Machine-learning estimates, not calculations

[surrogate r2SCAN+rVV10] Pd₄Se(110) on a ZrSiS(001) substrate: separation work = 1.66 J/m2
[surrogate r2SCAN+rVV10] TiB₂(101̄2) on an AgGaTe₂(110) substrate (remark: this method failed a lab check: work of separation): separation work = 1.96 J/m2
[surrogate r2SCAN+rVV10] Ni(111) bonded to C40-structured VSi₂(112̄1) (remark: this method has passed no lab check, and failed one on pairs that react): ideal work of separation (W_sep) = 4.78 J/m2
[surrogate r2SCAN+rVV10] I-42d CaGeN2(110) on R-3c NdAlO3(10-14): separation work = 1.48 J/m2